Rough figures, taken from calculations and perturbed at random

approximate HSE06 run on wurtzite GaN, tin in place of one gallium atom beside lithium substituting for gallium finished: energy lowering upon pairing, Li_Ga(-2) + Sn_Ga(+1) → Li_Ga–Sn_Ga(-1) = 1.37 eV
approximate HSE06 run on 4H-SiC, Ge substituting for Si paired with Mg substituting for Si finished: charge-neutral pair binding energy = 0.28 eV
approximate HSE06 run on HfSiO4 [I41/amd], Al on Si's site next to Si on Hf's site (remark: Al_Si–Si_Hf can rearrange into a lower defect) finished: charge-conserving binding energy for Al_Si(0) + Si_Hf(0) → Al_Si–Si_Hf(0) = 1.17 eV
approximate HSE06 run on beta-Ga2O3 [C2/m], Al_Ga-S_O pair finished: binding energy (positive if they attract) (Al_Ga(0) + S_O(0) → Al_Ga–S_O(0)) = -0.25 eV
approximate HSE06 run on α-quartz GeO2 [P3121], P on Ge's site next to Si on Ge's site finished: fixed-charge binding energy for P_Ge(+1) + Si_Ge(0) → P_Ge–Si_Ge(+1) = 0.11 eV
approximate HSE06 run on zinc-blende ZnSe [F-43m], complex of a Li_Zn substitution and Li at a Zn site finished: binding energy (positive if they attract) (Li_Zn(-1) + Li_Zn(-1) + 2 h⁺ → Li_Zn–Li_Zn(0)) = 0.5 eV
approximate HSE06 run on monoclinic HfO2 [P21/c], complex of interstitial H and a N interstitial (remark: H_i–N_i can rearrange into a lower defect; N_i can rearrange into a lower defect) finished: binding energy associated with H_i(+1) + N_i(+1) → H_i–N_i(+2) = -0.25 eV
approximate HSE06 run on α-quartz SiO2, C_Si-C_Si pair (remark: C_Si–C_Si(0) may not be converged) finished: complex binding energy, C_Si(0) + C_Si(0) → C_Si–C_Si(0) = -0.67 eV
approximate HSE06 run on rhombohedral LaAlO3 [R-3c], Hf_Al substitutional defect and a vacancy left by a missing La atom on neighbouring sites (remark: the host may rearrange around Hf_Al–v_La(0)) finished: binding energy (positive if they attract) (Hf_Al(+1) + v_La(-1) → Hf_Al–v_La(0)) = 0.81 eV
approximate HSE06 run on C [Fd-3m], Ge on C's site next to Mg on C's site finished: equilibrium binding energy at the valence band's top = 1.88 eV
approximate HSE06 run on bulk 2H-WS2, molybdenum in place of one tungsten atom next to a sulfur vacancy finished: binding energy (positive if they attract) (Mo_W(0) + v_S(-1) → Mo_W–v_S(-1)) = 0.22 eV
approximate HSE06 run on monoclinic ZrO2, F on O's site next to a vacancy of O finished: binding energy when E_F lies at the host's own trapped hole's level = -0.42 eV